These calculated values have been blurred a little, so none is exact

rutile SnO2 [P42/mnm], single Sn vacancy paired with F occupying one O site at nearest-neighbour distance | approximate HSE06 (remark: the host may rearrange around F_O–v_Sn(+1); F_O–v_Sn can rearrange into a lower defect; v_Sn(0) can rearrange into a lower defect; the host may rearrange around v_Sn(0); v_Sn can rearrange into a lower defect) | binding energy (positive if they attract) (F_O(+1) + v_Sn(0) → F_O–v_Sn(+1)): 1.94 eV